# A fitted model's guesses

We ran ML-r²SCAN, from the Fermi surface on orthorhombic Rh9Cu9ZrGd (space group #65) and found that its mean plasma frequency is 3.86 eV. We ran ML-r²SCAN on La4FeAl (space group C2/m) and found that its plasma frequency is 2.45 eV.